ML-vdW-DF3-opt2 gives CaCe2Te8Se2 [P-4m2] a ρ_calc of 6.47 g/cm^3.